Machine-learning estimates, not calculations

P63/mmc Ru(10-10) on I4/m Hf5Te4(110)
functional: estimated r²SCAN+rVV10
ideal work of separation (W_sep): 2.75 J/m^2

RuTe2(100) covered by Ca4As2O(001)
functional: estimated r²SCAN+rVV10
ideal work of separation (W_sep): 0.61 J/m^2

Be(0001) on ZrO2(110) (polar orthorhombic hafnia structure)
functional: estimated r²SCAN+rVV10
remark: this method failed a lab check: a work of adhesion's change between two substrates
separation work: 1.58 J/m^2

Ta3I7(001) covered by LuRh2(100)
functional: estimated r²SCAN+rVV10
remark: this method failed a lab check: work of separation
ideal work of separation (W_sep): 0.94 J/m^2

ZrW2(100) covered by TiN(100)
functional: estimated r²SCAN+rVV10
ideal work of separation (W_sep): 2.68 J/m^2

SiS2(010) covered by Na2Se(111)
functional: estimated r²SCAN+rVV10
ideal work of separation (W_sep): 0.2 J/m^2

ThNi2(10-11) covered by MgAu(110)
functional: estimated r²SCAN+rVV10
ideal work of separation (W_sep): 2.16 J/m^2

Rh2P(100) covered by VB2(10-11)
functional: estimated r²SCAN+rVV10
ideal work of separation (W_sep): 4.44 J/m^2

Pnma Ca2Si(011) on I-42d CuAlS2(110)
functional: estimated r²SCAN+rVV10
ideal work of separation (W_sep): 1.19 J/m^2

Au(001) deposited on Si-terminated Ti3SiC2(0001)
functional: estimated r²SCAN+rVV10
remark: this method has passed no lab check, and failed one on pairs that react
separation work: 2.68 J/m^2

P63/mcm Hf5Ge3(10-11) on P63/mmc Zr2InN(10-10)
functional: estimated r²SCAN+rVV10
ideal work of separation (W_sep): 2.08 J/m^2

TeO2(110) covered by NbAs(103)
functional: estimated r²SCAN+rVV10
remark: this method failed a lab check: work of separation
ideal work of separation (W_sep): 0.91 J/m^2

InVO4(010) covered by MgF2(110)
functional: estimated r²SCAN+rVV10
ideal work of separation (W_sep): 0.63 J/m^2

Ba3As2O8(0001) covered by Co2MnGa(110)
functional: estimated r²SCAN+rVV10
remark: this method failed a lab check: work of separation
ideal work of separation (W_sep): 0.43 J/m^2

SrS2(112) covered by Cd(10-10)
functional: estimated r²SCAN+rVV10
remark: this method failed a lab check: work of separation
ideal work of separation (W_sep): 0.77 J/m^2

LuIr2(111) covered by Ni(111)
functional: estimated r²SCAN+rVV10
ideal work of separation (W_sep): 3.97 J/m^2

KGa3(112) covered by ZnO(11-20)
functional: estimated r²SCAN+rVV10
ideal work of separation (W_sep): 0.97 J/m^2

PrMg(110) covered by ZrB2(10-11)
functional: estimated r²SCAN+rVV10
ideal work of separation (W_sep): 2.43 J/m^2

Pb(111) deposited on N-terminated ε-TaN-type TaN(11−21)
functional: estimated r²SCAN+rVV10
remark: this method has passed no lab check, and failed one on pairs that react
separation work: 1.27 J/m^2

Fm-3m Pt(111) on Pnnm FeSe2(010)
functional: estimated r²SCAN+rVV10
remark: this method failed a lab check: work of separation
ideal work of separation (W_sep): 2.02 J/m^2

Be(0001) covered by Hf5Si3(10-11)
functional: estimated r²SCAN+rVV10
ideal work of separation (W_sep): 2.93 J/m^2

Ni2Ge(001) covered by Pt2B(0001)
functional: estimated r²SCAN+rVV10
ideal work of separation (W_sep): 3.65 J/m^2

MgF2(100) covered by HfS2(0001)
functional: estimated r²SCAN+rVV10
ideal work of separation (W_sep): 0.22 J/m^2

Pb2ZrTiO6(100) [perovskite (110)] covered by Cd(10-10)
functional: estimated r²SCAN+rVV10
remark: this method failed a lab check: work of separation
ideal work of separation (W_sep): 0.71 J/m^2

Co2Si(001) covered by V3Ge(100)
functional: estimated r²SCAN+rVV10
ideal work of separation (W_sep): 4.43 J/m^2

ZnF2(110) covered by LuMg(110)
functional: estimated r²SCAN+rVV10
remark: this method failed a lab check: work of separation
ideal work of separation (W_sep): 3.24 J/m^2

P-3m1 MgBr2(0001) on R-3m RbSmSe2(10-14)
functional: estimated r²SCAN+rVV10
ideal work of separation (W_sep): 0.22 J/m^2

SrMg(100) covered by LaPd3(111)
functional: estimated r²SCAN+rVV10
ideal work of separation (W_sep): 2.03 J/m^2

I-4 Zr3Te(110) on Pm-3m SrMg(110)
functional: estimated r²SCAN+rVV10
ideal work of separation (W_sep): 1.93 J/m^2

VTc(100) covered by TaB2(10-11)
functional: estimated r²SCAN+rVV10
ideal work of separation (W_sep): 4.96 J/m^2

RbYS2(0001) covered by Ge(111)
functional: estimated r²SCAN+rVV10
ideal work of separation (W_sep): 0.3 J/m^2

Re(10-10) covered by CoGe(001)
functional: estimated r²SCAN+rVV10
ideal work of separation (W_sep): 4.54 J/m^2